Estimates, from a fitted model

For each compound: ML-estimated E_g [eV]; ML-estimated electronic dielectric constant; ML-estimated Debye temperature θ_D [K]
ZnSnPb₂Se₄ (zinc tin lead selenide) = 0.92 13.4 178
Li₀.₉₄Ag₀.₀₆LaGeS₄ (Ama2, No. 40) = 3.07 5.5 277
NaCu2B3O7 = 2.56 2.98 454
NdIr₆O₀.₃₂S₇.₆₈ = 0.71 12.6 265
InAg₁.₇₅Sb₅.₇₅Se₉.₉S₁.₁ = 1.08 13.5 175
TbAgS2 = 2.24 6.6 235
InHg₄AsBr₅ = 2.23 5.6 118
SrY₂ZnO₅ (strontium yttrium zinc oxide) = 4.78 3.95 458
Br₂SW₂ = 1.74 6.2 152
Fe5Sb3S3 = 0.27 18.9 343
ZrS1.6Se0.4 = 1.60 8.2 261
Cu₀.₇₅Ba₀.₂₅N₂O₆ = 3.03 2.65 259
Ga₀.₇₉Sb₁.₂₁Se₀.₀₀₃ = 0.58 18.4 243
Ga₈Ge₃Se₁₆ = 2.29 7.2 228
Li₃LaAs₁.₉₂P₀.₀₈ = 0.91 10.6 372
Rb₂MnGeS₄ = 2.75 4.03 206
Cs₃GdCl₆ (cesium gadolinium chloride) = 5.78 2.57 148
SiGaSeTe (I4̄2d, No. 122) = 1.68 8.8 213
Ca₃P₃FO₁₀ (Pca2₁, No. 29) = 7.76 2.58 526
CsGaAsS₃ (Cmcm, No. 63) = 2.73 4.40 174
Ag₂Sn(SO₃)₂ = 3.27 3.66 240
VBH₂O₅ = 3.15 3.32 444
CoCl₁.₈₅Br₀.₁₅ = 3.80 3.48 204
Hf0.1Ti0.9S3 = 1.07 9.3 324
ScAg₀.₅Li₀.₅W₂O₈ = 3.42 4.45 357
Mo0.66W0.34S0.28Se1.72 = 1.64 12.8 252
Sr₀.₁₇Pb₀.₈₃Se (strontium lead selenide) = 0.65 17.4 181
HgBrF = 2.97 4.14 136
SnO₀.₄S₀.₆ = 1.22 10.2 235
SnZr₀.₇Ti₀.₃Se₃ (tin zirconium titanium selenide) = 0.83 11.9 198
Al₀.₀₃Ga₀.₉₇N (aluminum gallium nitride) = 3.40 5.1 632
K2AgICl2 = 3.64 3.12 168